Surrogate-model predictions

crystal  symmetry  system  theory  remark  result
alpha-Al2O3  -  barium-calcium pair (Ba(Al)–Ca(Al))  ML-HSE  shallow levels aren't counted  (2+/+) thermodynamic transition level below the conduction band edge 7.54 eV
4H-SiC  P63mc  arsenic-arsenic pair (As(C)–As(C))  ML-predicted HSE  -  binding energy E_b ((As(C)–As(C))^2+ formed from As(C)^+ + As(C)^+, positive if bound) -0.53 eV
ordered Hf0.5Zr0.5O2  Pc  tantalum-vacancy pair (Ta(Zr)–v(Zr)), an ordered alloy  estimated HSE  -  binding energy E_b ((Ta(Zr)–v(Zr))^- formed from Ta(Zr)^+ + v(Zr)^2-, positive if bound) 0.55 eV
monoclinic ZrO2  P21/c  arsenic-carbon pair (As(O)–C(Zr))  surrogate HSE  shallow levels aren't counted  (+/−) thermodynamic transition level above the valence band edge 2.67 eV
cassiterite (SnO2)  -  phosphorus-titanium pair (P(O)–Ti(Sn))  estimated HSE  -  binding energy E_b ((P(O)–Ti(Sn))^- formed from P(O)^- + Ti(Sn)^0, positive if bound) 0.2 eV
GaN  -  yttrium-sodium pair (Y(Ga)–Na(i))  ML-HSE  -  binding energy E_b (Fermi energy at mid-gap, positive if bound) 0.12 eV
alpha-quartz SiO2  P3221  N on O's site next to interstitial Cu  ML-HSE  shallow levels aren't counted  (+/0) thermodynamic transition level above the valence band edge 3.06 eV
monoclinic HfO2  -  migration of the ruthenium interstitial, +2 charge state  surrogate r²SCAN  -  migration barrier 3.5 eV
Si  -  gallium-magnesium pair (Ga(Si)–Mg(Si))  surrogate HSE  shallow levels aren't counted  (0/−) thermodynamic transition level above the valence band edge 0.44 eV
anatase TiO2  -  migration of the indium interstitial, +1 charge state  ML-predicted HSE  -  migration barrier 0.91 eV
AlN  -  beryllium-rhenium pair (Be(Al)–Re(Al))  surrogate HSE  -  binding energy E_b (neutral pair from neutral constituents, positive if bound) 3.01 eV
β-Ga2O3  C2/m  Cu on Ga's site next to Mo on Ga's site  ML-predicted HSE  shallow levels aren't counted  (+/0) thermodynamic transition level above the valence band edge 2.26 eV